Values estimated by a neural network for possibly hypothetical materials:

Formula  Space group  Theory  Remark  Result
YCrO<sub>4</sub>  #98  ML-r²SCAN+U  without LO-TO splitting  ω<sub>max</sub>(Γ) 885 1/cm
Zn<sub>0.5625</sub>Mg<sub>0.4375</sub>S<sub>0.125</sub>Se<sub>0.875</sub>/Al<sub>0.0625</sub>Ga<sub>0.9375</sub>As heterojunction on InP(001)  -  ML-HSE06+SOC  this method failed a lab check  conduction band discontinuity ΔE<sub>c</sub> (positive if higher in Al<sub>0.0625</sub>Ga<sub>0.9375</sub>As) -0.46 eV
monoclinic Ba<sub>2</sub>Bi<sub>2</sub>O<sub>5</sub> (10-1)/monoclinic niobium pentoxide (100) interface  -  ML-r²SCAN+rVV10 with HSE06 band edges  -  valence band discontinuity ΔE<sub>v</sub> (positive if higher in Ba<sub>2</sub>Bi<sub>2</sub>O<sub>5</sub>) 1.33 eV
a-Ni<sub>77</sub>Co<sub>12</sub>Si<sub>11</sub> (mass density 2.812 g cm⁻³)  -  ML-r²SCAN+rVV10  a learned potential made the glass  Young's modulus of elasticity 205 GPa
Na<sub>3</sub>Y<sub>8</sub>Zr<sub>3</sub>S<sub>16</sub>  #194  ML-DFT (r2SCAN)  -  enthalpy of formation -2.12 eV/atom
amorphous Ge30Sb25Se39Te6  -  ML-r²SCAN+D3  a learned potential made the glass  form. energy -0.06 eV/atom
TaNbN<sub>2</sub>  #186  ML-DFT (r2SCAN)  -  estimated electronic band gap 0.00 eV
nickel/aluminum nitride (10-10) Schottky contact  -  ML-DFT (r2SCAN)  -  interface energy E<sub>int</sub> 2.74 J m-2